Calculated results with some random noise added

monoclinic ZrO2 in P2_1/c, Al_Zr-N_O; approximate hybrid DFT (HSE06); association energy for (Al_Zr–N_O)^+3 formed from Al_Zr^-1 + N_O^+4 (> 0 is attractive) 3.18 eV
m-HfO2, Ta_Hf-N_i; approximate hybrid DFT (HSE06) (remark: Ta_Hf–N_i can rearrange into a lower defect; N_i(-3) can rearrange into a lower defect; the host may rearrange around N_i(-3); N_i can rearrange into a lower defect); association energy for (Ta_Hf–N_i)^-4 formed from Ta_Hf^-1 + N_i^-3 (> 0 is attractive) -0.32 eV
diamond cubic Si in Fd-3m, Bi on Si's site next to Pt on Si's site; approximate hybrid DFT (HSE06); association energy for (Bi_Si–Pt_Si)^+1 formed from Bi_Si^+1 + Pt_Si^0 (> 0 is attractive) 0.11 eV
β-Ga2O3 in C2/m, interstitial H next to interstitial O; approximate hybrid DFT (HSE06); association energy for n-type limit, EF = Ec (> 0 is attractive) 2.08 eV